ML-r2SCAN meta-GGA gives Sc4Zn9Cu36Ni3 (C2/m) an interband ε2 (1 eV) of 42.3.
ML-r2SCAN+rVV10 predicts that trigonal Bi$_3$SnPd$_2$ (No. 164) has an interband ε2 (1 eV) of 57.
ML-r2SCAN meta-GGA predicts that orthorhombic La$_8$TaSi$_{16}$Ru$_3$Pt$_{12}$ (No. 25) has an interband ε2 (1 eV) of 26.0.
ML-r2SCAN+rVV10 predicts that tetragonal SnSr$_{12}$Ge$_3$Br$_2$N$_2$ (No. 107) has an interband ε2 (1 eV) of 4.23.
ML-r2SCAN meta-GGA gives hexagonal Ga$_4$Ag$_6$Ba (No. 187) an interband ε2 (1 eV) of 45.0.
ML-r2SCAN meta-GGA predicts that tetragonal ZnIr$_3$Sn$_2$Ge$_4$ (No. 115) has an interband ε2 (1 eV) of 36.2.
ML-r2SCAN meta-GGA gives cubic Bi$_4$SiTe$_3$ (No. 221) an interband ε2 (1 eV) of 63.
ML-r2SCAN meta-GGA gives tetragonal CoBiCaGe$_2$ (No. 119) an interband ε2 (1 eV) of 26.4.
ML-r2SCAN meta-GGA gives tetragonal AuIr$_4$La$_2$Ge$_3$ (No. 115) an interband ε2 (1 eV) of 32.4.
ML-r2SCAN meta-GGA gives triclinic Cu$_4$Pd$_3$NbSr$_2$ (No. 2) an interband ε2 (1 eV) of 28.9.
ML-r2SCAN meta-GGA gives orthorhombic SnOsZr (No. 62) an interband ε2 (1 eV) of 29.6.
ML-r2SCAN+rVV10 predicts that BaSb2As (P4mm) has an interband ε2 (1 eV) of 9.6.
ML-r2SCAN meta-GGA predicts that orthorhombic CuNiLa$_2$ (No. 38) has an interband ε2 (1 eV) of 33.5.
ML-r2SCAN meta-GGA predicts that orthorhombic Ga$_3$CaAg$_4$ (No. 71) has an interband ε2 (1 eV) of 46.6.
ML-r2SCAN meta-GGA predicts that orthorhombic Au$_8$Ga$_7$Mg$_2$Sm (No. 71) has an interband ε2 (1 eV) of 51.3.
ML-r2SCAN meta-GGA gives CaAlSn5 (R-3m) an interband ε2 (1 eV) of 51.5.
ML-r2SCAN+rVV10 gives orthorhombic BiPtY (No. 62) an interband ε2 (1 eV) of 21.4.
ML-r2SCAN meta-GGA predicts that rhombohedral Rh$_6$LaSiSb$_3$ (No. 160) has an interband ε2 (1 eV) of 24.2.
ML-r2SCAN meta-GGA predicts that Ni2Ag7TeSe3S (Amm2) has an interband ε2 (1 eV) of 10.7.
ML-r2SCAN meta-GGA gives tetragonal FePtTi$_4$ (No. 123) an interband ε2 (1 eV) of 37.5.
ML-r2SCAN meta-GGA gives hexagonal Sn$_2$Pd$_4$CaBa (No. 187) an interband ε2 (1 eV) of 7.8.
ML-r2SCAN+rVV10 gives monoclinic ordered InTe$_{0.75}$Se$_{0.25}$ (No. 13) an interband ε2 (1 eV) of 8.4.
ML-r2SCAN meta-GGA gives orthorhombic Sn$_6$Pt$_5$ (No. 71) an interband ε2 (1 eV) of 38.2.
ML-r2SCAN meta-GGA predicts that hexagonal PdMgAs (No. 189) has an interband ε2 (1 eV) of 19.6.